Machine-learning estimates, not calculations

## polar orthorhombic HfO2, complex of a Nb_Hf substitution and a H atom at an interstitial site
ML-estimated HSE06 results
binding energy of the -1 complex: 0.37 eV

## SiC (space group P63mc), Co migration by the vacancy mechanism, 4H, on C's site, paired with a vacancy of C, charge +2
ML-r2SCAN results
rate-limiting migration barrier: 4.61 eV